Hf$_5$Sn$_3$/O-terminated diamond (001) metal-semiconductor junction; ML-r2SCAN with HSE06 band edges (remark: this method failed a lab check); Schottky barrier to the conduction band: 2.84 eV
NiGe/c-BN (001) metal-semiconductor junction; ML-r2SCAN with HSE06 band edges (remark: this method failed a lab check); Schottky barrier to the conduction band: 3.30 eV
PdSn/CdTe (001) metal-semiconductor junction; ML-r2SCAN with HSE06 band edges (remark: this method failed a lab check); Schottky barrier to the conduction band: 0.38 eV
PdGe/4H-SiC (0001) metal-semiconductor junction; ML-r2SCAN with HSE06 band edges (remark: this method failed a lab check); Schottky barrier to the conduction band: 1.60 eV
VN/AlGaN$_2$ (10-10) metal-semiconductor junction; ML-r2SCAN with HSE06 band edges (remark: this method failed a lab check); Schottky barrier to the conduction band: 1.93 eV
Au3In on 3C-SiC(110); ML-r2SCAN with HSE06 band edges (remark: this method failed a lab check); Schottky barrier to the conduction band: 0.58 eV
Ti$_3$Sb/Si (110) metal-semiconductor junction; ML-r2SCAN with HSE06 band edges (remark: this method failed a lab check); Schottky barrier to the conduction band: 0.30 eV
Ni$_4$B$_3$/GaN (10-10) metal-semiconductor junction; ML-r2SCAN with HSE06 band edges (remark: this method failed a lab check); Schottky barrier to the conduction band: 0.87 eV
HfC/ZnO (0001) metal-semiconductor junction; ML-r2SCAN with HSE06 band edges (remark: this method failed a lab check); Schottky barrier to the conduction band: -0.44 eV
Hf$_5$Ga$_3$/Ga$_2$AsSb (110) metal-semiconductor junction; ML-r2SCAN with HSE06 band edges (remark: this method failed a lab check); Schottky barrier to the conduction band: 0.02 eV
Pt7Cu on ZnS(110); ML-r2SCAN with HSE06 band edges (remark: this method failed a lab check); Schottky barrier to the conduction band: 1.56 eV
Ta$_5$Sb$_4$/Ge (111) metal-semiconductor junction; ML-r2SCAN with HSE06 band edges (remark: this method failed a lab check); Schottky barrier to the conduction band: 0.63 eV
OsO$_2$/AlP (110) metal-semiconductor junction; ML-r2SCAN with HSE06 band edges (remark: this method failed a lab check); Schottky barrier to the conduction band: 1.02 eV
CaAu5 on Ge(111); ML-r2SCAN with HSE06 band edges (remark: this method failed a lab check); Schottky barrier to the conduction band: 0.55 eV
Ni$_3$B/4H-SiC (000-1) metal-semiconductor junction; ML-r2SCAN with HSE06 band edges (remark: this method failed a lab check); Schottky barrier to the conduction band: 1.25 eV
YGa2 on AlGaN2(0001); ML-r2SCAN with HSE06 band edges (remark: this method failed a lab check); Schottky barrier to the conduction band: 1.57 eV
PdZn/InAlP$_2$ (001) metal-semiconductor junction; ML-r2SCAN with HSE06 band edges (remark: this method failed a lab check); Schottky barrier to the conduction band: 1.16 eV
LaSi/InAlAs$_2$ (001) metal-semiconductor junction; ML-r2SCAN with HSE06 band edges (remark: this method failed a lab check); Schottky barrier to the conduction band: 0.18 eV
MgAu/InAlP$_2$ (110) metal-semiconductor junction; ML-r2SCAN with HSE06 band edges (remark: this method failed a lab check); Schottky barrier to the conduction band: 1.19 eV
YAu/CdZnTe$_2$ (001) metal-semiconductor junction; ML-r2SCAN with HSE06 band edges (remark: this method failed a lab check); Schottky barrier to the conduction band: 0.30 eV
PdZn/GaN (000-1) metal-semiconductor junction; ML-r2SCAN with HSE06 band edges (remark: this method failed a lab check); Schottky barrier to the conduction band: 1.93 eV
NiSb$_2$/Si (111) metal-semiconductor junction; ML-r2SCAN with HSE06 band edges (remark: this method failed a lab check); Schottky barrier to the conduction band: 0.63 eV
ZrPd$_3$/Si (001) metal-semiconductor junction, with segregated Ge; ML-r2SCAN with HSE06 band edges (remark: this method failed a lab check); Schottky barrier to the conduction band: 0.51 eV
HfH$_2$/3C-SiC (001) metal-semiconductor junction; ML-r2SCAN with HSE06 band edges (remark: this method failed a lab check); Schottky barrier to the conduction band: 0.42 eV